Machine-learning estimates, not calculations

P4_132 Nb3Al2C(100)/Fm-3m calcium telluride (100) interface by surrogate r2SCAN+rVV10 (remark: this method failed a lab check: work of separation) => work of separation 1.12 J/m²
Fm-3m hafnium nitride (100)/P-3m1 zirconium diselenide (0001) interface by surrogate r2SCAN+rVV10 (remark: this method failed a lab check: work of separation) => work of separation 1.57 J/m²
Cmcm titanium disilicide (010)/Fd-3m LuRh2(100) interface by surrogate r2SCAN+rVV10 => work of separation 4.73 J/m²
Im-3m chromium(110)/Fd-3m YNi2(110) interface by surrogate r2SCAN+rVV10 => work of separation 3.76 J/m²
F-43m NiMnSb(110)/P6_3/mmc chromium aluminum carbide (0001) interface by surrogate r2SCAN+rVV10 => work of separation 3.78 J/m²
P21/c MoO2(10-1) on I4/mcm CuAl2(110) by surrogate r2SCAN+rVV10 => work of separation 2.58 J/m²
P6_3/mcm pentatitanium trisilicide (10-10)/R32 nickel subsulfide (21-31) interface by surrogate r2SCAN+rVV10 => work of separation 3.34 J/m²
Fm-3m ScB12(110) on P42/mnm GeO2(100) by surrogate r2SCAN+rVV10 (remark: this method failed a lab check: work of separation) => work of separation 2.91 J/m²
I-43d Sc4C3(110)/Pm-3m Sr3BiN(110) interface by surrogate r2SCAN+rVV10 => work of separation 2.06 J/m²
niobium(110)/molybdenum disilicide (101) (molybdenum disilicide structure) interface by surrogate r2SCAN+rVV10 (remark: this method has passed no lab check, and failed one on pairs that react) => work of separation 4.2 J/m²
C2/c Cu6Sn5(110)/Fm-3m niobium nitride (100) interface by surrogate r2SCAN+rVV10 => work of separation 1.4 J/m²
P4_2/mnm ruthenium dioxide (101)/F-43m boron phosphide (110) interface by surrogate r2SCAN+rVV10 (remark: this method failed a lab check: work of separation) => work of separation 3.19 J/m²